ML estimates for real and hypothetical materials (not first-principles results):

Sr3Pd3Cl8F4 in No. 70 by ML-DFT-HSE06 -> high-frequency dielectric constant 3.20
La2GaTaO7 in No. 74 by ML-DFT-r2SCAN -> high-frequency dielectric constant 4.61
RbY(SeO3)Cl2 in No. 2 by ML-DFT-HSE06 -> high-frequency dielectric constant 2.64
ordered K0.5Rb1.5PaF7 in No. 8 by ML-DFT-r2SCAN -> high-frequency dielectric constant 2.23
Rb4Tl3Au7Se8 in No. 129 by ML-DFT-HSE06 -> high-frequency dielectric constant 6.51
LaZrTaO6 in No. 149 by ML-PBE0 -> high-frequency dielectric constant 3.87
LaAuS2 in No. 58 by ML-DFT-HSE06 -> high-frequency dielectric constant 6.78
PbMg38O39 in No. 87 by ML-DFT-HSE06 -> high-frequency dielectric constant 3.14
ZnAlSbSe in No. 31 by ML-DFT-HSE06 -> high-frequency dielectric constant 7.94
Ca10InAg4N9 in No. 130 by ML-DFT-HSE06 -> high-frequency dielectric constant 5.94
Li8TiP4 in No. 105 by ML-DFT-r2SCAN -> r2SCAN high-frequency relative permittivity 6.96
RbLuYTaO6 in No. 5 by ML-r²SCAN0 -> high-frequency dielectric constant 3.10
YMgScO4 in No. 62 by ML-DFT-HSE06 -> high-frequency dielectric constant 3.65
NiMn2(PO4)3 in C2 by ML-r²SCAN+U and HSE06 -> high-frequency dielectric constant 3.75
ordered Zr1.5Ti0.5SiO6 in No. 4 by ML-r²SCANh -> high-frequency dielectric constant 4.16
NiO2 (nickel(IV) oxide) in No. 62 by ML-DFT-HSE06 -> high-frequency dielectric constant 10.3
LiZnBSe3 in No. 146 by ML-DFT-r2SCAN -> high-frequency dielectric constant 5.18
La3Y2Ga3O12 in No. 142 by ML-DFT-r2SCAN -> r2SCAN high-frequency relative permittivity 3.99
CuNb13O33 in No. 12 by ML-DFT-HSE06 -> high-frequency dielectric constant 4.84
C14H12CuN2O8S2 in No. 2 by ML-DFT-r2SCAN -> r2SCAN high-frequency relative permittivity 3.11
Li2MgAlTe3Se in No. 9 by ML-DFT-r2SCAN -> r2SCAN high-frequency relative permittivity 5.43
Sn5Te4S in R3m by ML-DFT-HSE06 -> high-frequency dielectric constant 28.9
Na2HfO3 (sodium hafnate) in No. 62 by ML-HSE06, on the structure from r²SCAN -> ε∞ (HSE06) 2.89
Lu6Ti6Cd2O23 in No. 13 by ML-DFT-r2SCAN -> r2SCAN high-frequency relative permittivity 4.99